Estimates for ideal, clean interfaces

## F-43m ZnTe(110) on Fd-3m ZnRh2O4(110)
ML-r2SCAN+rVV10 results
work of separation: 1.55 J/m²

## Pnma Co2Si(001) on Pm-3m YAg(100)
ML-r2SCAN+rVV10 results
work of separation: 4.03 J/m²

## P42/nmc Nb4O5(201) on Pnma ZrPtGe(001)
ML-r2SCAN+rVV10 results
work of separation: 2.32 J/m²

## Fm-3m LaSb(100) on P63/m PrBr3(11-20)
ML-r2SCAN+rVV10 results
remark: this method failed a lab check: work of separation
work of separation: 0.34 J/m²

## Pmmn CuTe(001) on I-42m Ag2BaGeS4(110)
ML-r2SCAN+rVV10 results
remark: this method failed a lab check: work of separation
work of separation: 0.46 J/m²

## Im-3m Cr(110) on Pm-3m ErMg(100)
ML-r2SCAN+rVV10 results
work of separation: 2.73 J/m²

## cubic CoSi2(111) on a trigonal HfTe2(0001) substrate
ML-r2SCAN+rVV10 results
work of separation: 0.51 J/m²

## tetragonal SrMoO4(001) on a rock-salt CdO(100) substrate
ML-r2SCAN+rVV10 results
work of separation: 0.58 J/m²

## hexagonal Ti2GaC(0001) on an orthorhombic CaBr2(110) substrate
ML-r2SCAN+rVV10 results
remark: this method failed a lab check: work of separation
work of separation: 0.93 J/m²

## P6/mmm YGa2(0001) on Fm-3m Pt(100)
ML-r2SCAN+rVV10 results
work of separation: 4.84 J/m²

## I-42d CuInSe2(101) on P4/nmm LaOF(101)
ML-r2SCAN+rVV10 results
work of separation: 0.46 J/m²

## cubic LaTe(100) on a tetragonal FePt(001) substrate
ML-r2SCAN+rVV10 results
work of separation: 2.03 J/m²